Machine-learning estimates, not calculations

With ML-estimated HSE06 hybrid DFT, we obtain for Ga on Si's site next to interstitial vanadium (V, which isn't a vacancy) in 4H-SiC (P63mc) a complex binding energy (positive means attraction) for (Ga_Si–vanadium_i)^+2 from Ga_Si^-1 + vanadium_i^+3 of 1.85 eV.